W (111) [Pm-3n] deposited on ZnS (10-10) [P63mc] [4H polytype], fit 3 / ML-r²SCAN+rVV10 (remark: this method failed a lab check) / work of separation: 2.50 J/m²
ZnSiAs2 (101) [I-42d] deposited on MoSe2 (0001) [P63/mmc] / ML-r²SCAN+rVV10 (remark: this method failed a lab check) / work of separation: 0.25 J/m²